{"formula": "Tl3TaO4", "sg": "I-43m", "case": "(110) surface", "xc": "ML-r²SCAN", "γ_surf [J/m^2]": 0.17}